ML-r2SCAN meta-GGA gives Tb3Ag28As5 (space group No. 10) an imaginary part of the interband dielectric function at 3 eV of 9. ML-r2SCAN meta-GGA predicts that Sr4Ru13C4 (space group No. 65) has an imaginary part of the interband dielectric function at 3 eV of 14. ML-r2SCAN meta-GGA predicts that Th2YAuC (space group P4/mmm) has an imaginary part of the interband dielectric function at 3 eV of 9. ML-r2SCAN meta-GGA gives Sc4AsTe3 (space group No. 221) an imaginary part of the interband dielectric function at 3 eV of 7.5. ML-r2SCAN meta-GGA gives HfTa2Sn3 (space group No. 65) an imaginary part of the interband dielectric function at 3 eV of 15. ML-r2SCAN meta-GGA gives BaSr3Zn8Ni4 (space group No. 5) an imaginary part of the interband dielectric function at 3 eV of 9. ML-r2SCAN meta-GGA predicts that Ba8Au2Ga (space group No. 8) has an imaginary part of the interband dielectric function at 3 eV of 4.0. ML-r2SCAN+rVV10 gives La7PtCl12 (space group No. 148) an imaginary part of the interband dielectric function at 3 eV of 1.8.